Ca2V2O7 in C2/m, (010) face, from the bulk band edges by ML-r2SCAN meta-GGA → valence band maximum below the vacuum level 6.06 eV
BeInGa2BiO7 in Pna21, 300 K by ML-r2SCAN meta-GGA → isotope-pure lattice thermal conductivity (LTC) 2.24 W/mK
Cd4AlPTe4 in I-4, (100) face, from the bulk band edges by ML-HSE06 hybrid DFT → valence band maximum below the vacuum level 5.76 eV
LiFeF3 in P21/m, (001) face by ML-r2SCAN+U+rVV10 → surface energy γ 0.48 J m-2
Ba2GaPS5 in Pnma, (010) face, from the bulk band edges by ML-r2SCAN+rVV10 → valence band maximum below the vacuum level 4.32 eV
Tl4CaPu3O12 in Im-3m, O migration by the vacancy mechanism, charge: -2, path: the easiest by ML-HSE06 on a learned potential's paths → activation barrier for hopping 0.59 eV
MgZn2Te2S in Imm2 by ML-r2SCAN+rVV10 (remark: without LO-TO splitting) → highest-frequency Γ mode without LO–TO splitting 336 cm^-1
Te3SeO8 in P-1 by ML-r2SCAN+D4 → static dielectric constant κ 18.4
NpInHg2PbBr8Cl in P2/m by ML-r2SCAN+rVV10 → effective mass of electrons 17.8 mₑ
HfZrO4(001) [P-1] [baddeleyite (001)] deposited on Ba2PdF6(100) [Cmce] by ML-r2SCAN+rVV10 with HSE06 band edges → valence band offset of HfZrO4 with respect to Ba2PdF6 0.17 eV
Hg0.5625Cd0.4375S0.25Se0.75/CdS0.25Se0.625Te0.125 heterojunction, pseudomorphic on InP(001) by ML-HSE06+SOC (remark: this method failed a lab check) → valence band offset of Hg0.5625Cd0.4375S0.25Se0.75 with respect to CdS0.25Se0.625Te0.125 0.09 eV
Ni2In9 in Pc by ML-DFT (PBEsol) → resistivity ρ at 300 K 26.2 μΩ cm
Rh2AlSi2 in P-3m1, (01-11) face by an ML model of the study of adsorption in HSE06+D4 (starting from r2SCAN's structures) → E_ads of CO (HSE06+D4) -1.11 eV
La2Ni3CuSb4 in P-4m2, (100) face by ML-r2SCAN meta-GGA → work function 3.99 eV
β-Al0.25In0.25Ga1.5O3/β-Al1.5In0.5O3 on β-AlGaO3(−201) by an ML model of a dielectric-dependent hybrid+SOC (remark: this method failed a lab check) → valence band offset of β-Al0.25In0.25Ga1.5O3 with respect to β-Al1.5In0.5O3 0.16 eV
a-AlGeAsSe (atomic ratio Al:Ge:As:Se = 16:27:6:51) by ML-r2SCAN with HSE06's shift (remark: a learned potential made the glass; this method failed a lab check) → estimated Tauc gap 1.37 eV
P63/mmc Nb2AlC(10-10) on Ia-3 In2O3(110) by ML-r2SCAN+rVV10 with HSE06 band edges (remark: this method failed a lab check) → n-type SBH -0.38 eV
cation-ordered orthorhombic ZnTiN2, point defect In_Ti by an ML model of the study of a defect (r2SCAN, against HSE06's band edges) (remark: further charges may be stable) → defect formation energy at mid-gap under the most favorable growth conditions 1.28 eV
GeC in F-43m, pair of C_Ge and Ge_C antisite defects, charge: 0 by ML-r2SCAN meta-GGA → total energy change on exchanging the positions of two nearby atoms 5.74 eV
Hf4Zr9Nb2Al7Si3C5 in P21/m by ML-r2SCAN meta-GGA → compression modulus 146 GPa
Sn in I41/amd, dilute Se impurity by ML-r2SCAN meta-GGA → ΔH_sol (elemental solute reference) -0.20 eV
W in P63/mmc, dilute Bi solute by ML-r2SCAN meta-GGA → ΔH_sol (elemental solute reference) 4.34 eV
RaMn(AsO4)2 in C2/m by ML-r2SCAN+U+rVV10 → effective mass of electrons 12.7 mₑ
ZrO2(110) [P21/c] deposited on CuGaSe2(110) [I-42d] by ML-r2SCAN+rVV10 with HSE06 band edges → valence band offset of ZrO2 with respect to CuGaSe2 -3.00 eV